About these data: all values are estimated by a machine-learned model of the named method and are neither calculated nor measured. Some random noise has been added.

The ML-r2SCAN prediction for the relaxed separation energy per unit area of Rh(001) on ZnGa2O4(001) (spinel structure) with H at 0.40 monolayer coverage where the two meet (remark: not checked against measurements) is 0.6 J/m².
Modelling the vacancy-centred P4V cluster in silicon with the C_i defect attached with ML-HSE06, one finds that the sequential binding energy (energy with which the preformed neutral cluster holds one further neutral interstitial) is 0.3 eV.
What does ML-r2SCAN give for the relaxed interfacial work of separation of Co(0001) in contact with WO3(001) (monoclinic tungsten trioxide structure) across an interface containing O at 0.67 monolayer coverage (remark: not checked against measurements)? about 0.0 J/m2.
The value we adopt for the ML-r2SCAN segregation energy (minimum dopant energy over interface sites minus its energy within the semiconductor) of the Al/Si(001) heterointerface hosting Nb at an interstitial site (remark: an idealized interface) is about -1.5 eV.
For the Fe_Te substitutional defect paired with the Cl adatom at nearest-neighbour distance in monolayer MoTe2, the pair binding energy (neutral charge states, negative if unbound) expected from ML-HSE06 is about 2.6 eV.
The ML-HSE06 pair stabilization energy (energy saved by combining two neutral defects into a neutral complex) for monolayer WS2 with an adsorbed Zr atom sitting right next to one H atom in place of a host S atom is 3.0 eV.
Going by ML-r2SCAN, the bulk-to-interface transfer energy (dopant energy at the best interface site minus that in the semiconductor) for the Fe interstitial at the interface of Si(001) with an overlayer of amorphous Zr0.7La0.3O1.85 (remark: an idealized interface; a learned potential made the glass) should be -0.1 eV.
Estimated binding energy (neutral pair relative to its separate neutral parts, positive if bound) for the nearest-neighbour configuration of the Ge vacancy and La occupying one Ge site in rutile GeO2 (ML-HSE06): 2.58 eV.
